Machine-learning estimates, not calculations

Zr<sub>5</sub>Al<sub>3</sub>C(10-10) grown on PtSi(101) by ML-estimated r²SCAN+rVV10 => interfacial work of separation 3.48 J m-2
HoTe(100) grown on BaS(100) by ML-estimated r²SCAN+rVV10 (remark: this method failed a lab check: work of separation) => interfacial work of separation 0.82 J m-2
TaMoN(001) grown on SrGa<sub>4</sub>(103) by ML-estimated r²SCAN+rVV10 => interfacial work of separation 1.19 J m-2
LaGa<sub>2</sub>(0001) grown on Ge<sub>2</sub>As<sub>2</sub>Te<sub>5</sub>(0001) by ML-estimated r²SCAN+rVV10 (remark: this method failed a lab check: work of separation) => interfacial work of separation 2.22 J m-2
SiTe<sub>2</sub>(01-11) grown on Ba<sub>3</sub>P<sub>4</sub>(010) by ML-estimated r²SCAN+rVV10 (remark: this method failed a lab check: work of separation) => interfacial work of separation 0.75 J m-2
P63mc CdSe(10-10) on C2/c Y2GeO5(10-1) by ML-estimated r²SCAN+rVV10 => interfacial work of separation 0.68 J m-2
Ta<sub>2</sub>Si(112) grown on Th<sub>3</sub>N<sub>4</sub>(0001) by ML-estimated r²SCAN+rVV10 (remark: this method failed a lab check: work of separation) => interfacial work of separation 2.37 J m-2
MgI<sub>2</sub>(0001) grown on KN<sub>3</sub>(100) by ML-estimated r²SCAN+rVV10 => interfacial work of separation 0.19 J m-2